Si0.59375Ge0.40625/Ge0.875Sn0.125 on Si0.25Ge0.75(001)
functional: ML-HSE06 + spin-orbit coupling
remark: this method failed a lab check
ΔEc (second layer relative to the first layer): 0.29 eV